Please note that all values here are machine-learned estimates of the indicated method's results, not actual calculations or measurements. Some random noise has been added.

According to ML-estimated DFT-r2SCAN, the interface segregation energy for the Li_i defect at the interface of LaB₆ on Si(001) (remark: an idealized interface) equals -0.8 eV.
The ML-estimated DFT-r2SCAN dopant segregation energy (best interface site relative to the semiconductor interior, negative if the interface is preferred) for a substitutional gallium atom at the interface that Si(001) forms with a-AlO₁.₂₉N₀.₁₄ (remark: an idealized interface; a learned potential made the glass) is 0.1 eV.
Density functional theory with ML-estimated DFT-r2SCAN puts the solute segregation energy (energy with the dopant at its preferred interface site less that with it in the semiconductor) for the carbon-on-Ge substitution at the junction of ScCu₂Ga and Ge(001) (remark: an idealized interface) at -1.9 eV.
ML-estimated DFT-r2SCAN puts the best-site segregation energy (interface minus semiconductor interior) for the CrGe (FeSi type)/Si(111) heterointerface hosting the germanium-on-Si substitution (remark: an idealized interface) at about 0.02 eV.
Density functional theory with ML-estimated DFT-r2SCAN puts the dopant segregation energy (positive if the dopant prefers the semiconductor interior to every interface site) for interstitial zirconium placed at the Zr₃In (relaxed from COD 1539279)-on-Si(001) interface (remark: an idealized interface) at -2.93 eV.
We consider the Pt_i defect at the Si(001) face beneath a layer of a-Ba₀.₈La₀.₂O₁.₁ (remark: an idealized interface; a learned potential made the glass), for which the ML-estimated DFT-r2SCAN segregation energy is -0.6 eV.
Method: ML-estimated DFT-r2SCAN; property: interface segregation energy (referenced to the dopant inside the semiconductor, negative if the best interface site attracts it); structure: boron at a site normally held by Si located at the Si(001)/TiAl₂ boundary (remark: an idealized interface); value: -1.1 eV.
Method: ML-estimated DFT-r2SCAN; property: interfacial dopant segregation energy; structure: one scandium atom in an interstitial position at the Y₃Si₅/Ge(111) interface (remark: an idealized interface); value: -0.3 eV.
